Learned estimates of DFT results for materials that may not exist

With ML-DFT (r2SCAN), we obtain for W2B on GaSb(110) an interface energy of 1.89 J/m².